Estimates for ideal, clean interfaces

P-31m Ta2N(0001) on R-3m NaRhO2(0001)
functional: ML-r²SCAN+rVV10
remark: this method failed a lab check: work of separation
work of separation per unit area: 1.2 J m-2